Estimated by a model fitted to DFT

Pn-3m SiC2N4(111) on Fm-3m Na2Se(111) by surrogate r2SCAN+rVV10 -> ideal work of separation (W_sep) 0.94 J m-2